Estimates from a network trained on simulations for materials that may not exist (not calculations)

ML-r2SCAN+rVV10 gives Pb3O2I2 (#62) a spacing of the two lowest CBs of 0.0 eV. ML-r2SCAN predicts that Ca6Mg9Zr5Rh4 (R-3m) has a Re(ε) at 633 nm of -6. ML-r2SCAN predicts that Ag3InSnTe2 (#166) has a vibrational free energy at 600 K of -274 meV per atom. ML-r2SCAN+rVV10 gives F-43m GaAs(110) on P-62m SrP(10-10) a shortest nearest-neighbor distance across the interface of 2.4 angstrom. ML-r2SCAN predicts that La4Sr (#139) has a stiffness matrix element C33 of 31 GPa. ML-r2SCAN predicts that Ni3CuAl5 (#160) has an average volume per atom of 13 Å^3/atom. ML-r2SCAN+U shifted to the HSE06 gap predicts that Ce(OH)2Br (P21/m) has a direct optical absorption coefficient α at λ = 589 nm of 0 per μm. ML-r2SCAN+rVV10 with HSE06 band edges predicts that Pd replacing Zr in ZrSnS3 (#62) (remark: further charges may be stable) has an E_CBM - E(0/−1) of 1.0 eV.